Rough figures, taken from calculations and perturbed at random

{"formula": "m-HfO2", "case": "C occupying one O site in the first coordination shell of interstitial Cu", "xc": "approximate HSE06", "remark": "C_O–Cu_i(+7) may not be converged; the host may rearrange around C_O(+6); C_O(+6) may not be converged; a level of C_O–Cu_i may be missing", "energy gain upon C_O(+6) + Cu_i(+1) → C_O–Cu_i(+7) [eV]": -0.66}
{"formula": "monoclinic ZrO2", "sg": "P21/c", "case": "Ti substituting for Zr", "xc": "approximate HSE06", "transition level above valence band (0/-1) [eV]": 3.76}
{"formula": "Hf0.5Zr0.5O2 in hafnia's polar orthorhombic form, with Hf and Zr in alternate (001) planes", "case": "La_Zr-Sc_Hf complex", "xc": "approximate HSE06", "reaction energy gain for La_Zr(0) + Sc_Hf(0) → La_Zr–Sc_Hf(0) [eV]": 1.09}
{"formula": "bulk hexagonal BN", "case": "Mo_i^+2, unpaired electrons: 2", "xc": "approximate HSE06", "hopping barrier for long-range diffusion (within the (0 0 1) plane) [eV]": 1.39}